Within ML-r2SCAN with HSE06 band edges, the interface between PdSi and diamond (001) (remark: this method failed a lab check) is found to have an n-type Schottky barrier height of 4.59 eV.
Cd2Sb2O5 in Pnma was studied in ML-r2SCAN meta-GGA (remark: without LO-TO splitting), where its top zone-centre optical mode equals 721 cm^-1.
In2GaN3 in Cm was studied in ML-GW (G0W0 from r2SCAN), where its predicted band gap E_g equals 1.21 eV.
Within ML-r2SCAN+rVV10, Li2SiBi in Pbcm is found to have a bulk modulus of 40.2 GPa.